Estimates from a network trained on simulations (not first-principles results):

BaSHI (P63mc) | ML-r2SCAN+rVV10 | hole mass (in the ab plane): 2.89 m_e
Ga3PdSr (I4mm) | ML-r2SCAN | permittivity at 633 nm (ε1): -16.5